# Properties predicted by machine learning (not calculations)

Ba2TiS4 (P21/m, no. 11), Hf(Ba), in the growth that favours it most by ML-r2SCAN+rVV10 with HSE06 band edges (remark: further charges may be stable) -> ΔHf (EF = E_VBM + Eg/2) 2.02 eV
NaCe5S8 (I-4, no. 82), V(S), in the growth that favours it most by ML-r2SCAN+rVV10 with HSE06 band edges (remark: further charges may be stable) -> ΔHf (EF = E_VBM + Eg/2) 0.34 eV
Cu2In2Se3S (C2, no. 5), Zn(In), in the growth that favours it most by ML-r2SCAN with HSE06 band edges (remark: further charges may be stable) -> ΔHf (EF = E_VBM + Eg/2) 0.34 eV
K2CuAuS4 (Amm2, no. 38), F(S), in the growth that favours it most by ML-r2SCAN+rVV10 with HSE06 band edges (remark: further charges may be stable) -> ΔHf (EF = E_VBM + Eg/2) 1.54 eV
Zn4TeSe3 (R3m, no. 160), Al(Zn), in the growth that favours it most by ML-r2SCAN+rVV10 with HSE06 band edges (remark: further charges may be stable) -> ΔHf (EF = E_VBM + Eg/2) 0.14 eV
MgHfN2 (I41/amd, no. 141), Li(Mg), in the growth that favours it most by ML-r2SCAN with HSE06 band edges (remark: further charges may be stable) -> ΔHf (EF = E_VBM + Eg/2) 1.01 eV
digallium pentatelluride (Ga2Te5) (Cmc21, no. 36), Sb(Te), in the growth that favours it most by ML-r2SCAN+rVV10 with HSE06 band edges (remark: further charges may be stable) -> ΔHf (EF = E_VBM + Eg/2) 0.60 eV
TiSbS3 (R-3, no. 148), V(Ti), in the growth that favours it most by ML-r2SCAN+rVV10 with HSE06 band edges (remark: further charges may be stable) -> ΔHf (EF = E_VBM + Eg/2) 0.51 eV